Machine-learning estimates, not calculations

| Formula | Space group | Case | Theory | Remark | Result |
|---|---|---|---|---|---|
| monoclinic ZrO2 | P21/c | first-neighbour pair formed by an interstitial N atom and Ge substituting for Zr | estimated HSE06 | shallow levels aren't counted | energy of the +5/+3 transition above the valence band top 0.42 eV |
| GaN | P63mc | Mn on interstitial sites with charge +3, wurtzite | surrogate r2SCAN | - | activation energy for migration 1.29 eV |